Machine-learning estimates (not calculations)

[ML-r2SCAN+rVV10] Cd2NSe3(010) surface in Pc, no. 7: surface energy σ = 0.4 J/m²
[ML-DFT-r2SCAN] ScSn4Te4Y7 in Imm2, no. 44: predicted energy gap = 0.0 eV
[ML-DFT-r2SCAN] Co4P3S2Se6Y in P21/c, no. 14: electronic dielectric permittivity ε_el (r2SCAN meta-GGA) = 13
[ML-DFT-r2SCAN] Mg4NbOs12Sc12Ti4 in P4/nmm, no. 129: Drude plasma frequency = 2.7 eV